Q: What does ML-r²SCAN+rVV10 with HSE06 band edges give for the orthorhombic LaAsTe(101)/cubic MgSc$_{2}$S$_{4}$(110) interface?
A: The valence band step from MgSc$_{2}$S$_{4}$ to LaAsTe is 2.02 eV.

Q: What does ML-r²SCAN+rVV10 with HSE06 band edges give for Fd-3m Si(110) on P-1 In4Sn3O12(001)?
A: The valence band step from In$_{4}$Sn$_{3}$O$_{12}$ to Si is 2.86 eV.

Q: What does ML-r²SCAN+rVV10 with HSE06 band edges give for F-43m ZnTe(110) on R-3 ZnSnF6(01-12)?
A: The valence band step from ZnSnF$_{6}$ to ZnTe is 5.57 eV.

Q: What does ML-r²SCAN+rVV10 with HSE06 band edges give for P63cm GdInO3(11-20) on P-3m1 MgCl2(0001) (remark: 4f levels left out)?
A: The valence band step from MgCl$_{2}$ to GdInO$_{3}$ is 2.67 eV.